Surrogate-model predictions for materials that may not exist (not first-principles results):

When InN(10-10) (P6₃mc) on a RuS₂(100) (Pa-3) substrate, lattice match 2 is calculated with ML-r2SCAN+rVV10 with HSE06 band edges, the valence-band offset (InN minus RuS₂) is 0.08 eV. We ran ML-HSE06+SOC on the In₀.₂₅Ga₀.₇₅As₀.₆₂₅P₀.₃₇₅/Ge heterojunction, coherently strained to (001)-oriented GaAs (remark: this method failed a lab check) and found that its conduction-band offset (Ge minus In₀.₂₅Ga₀.₇₅As₀.₆₂₅P₀.₃₇₅) is 0.01 eV. We ran ML-r2SCAN+rVV10 on glassy Si₀.₅₇Li₀.₃₂Sr₀.₁₁O₁.₄₁ (remark: a learned potential made the glass) and found that its dens. is 2.66 g/cm^3. When Tb2CuSi (space group P21/m) is calculated with ML-r²SCAN, the G is 41.5 GPa. We ran ML-r2SCAN with HSE06 band edges on substitutional P on the Se site in SmAg₃Se₃ (space group R-3) (remark: further charges may be stable; 4f levels left out) and found that its acceptor ionization energy (0/-) is 0.24 eV. When Y₆IrS₅ (space group C2/m) is calculated with ML-r²SCAN, the plasma frequency is 2.14 eV. When XeClO (space group C2) is calculated with ML-r2SCAN+rVV10, the heat of formation is 0.02 eV per atom. We ran ML-r²SCAN on Ag₂TiO₃ (silver titanate) (space group Cmce) (temperature: 300) and found that its average lattice thermal conductivity κL at room temperature without isotope scattering (Boltzmann transport equation, r2SCAN) is 1.27 W/m-K.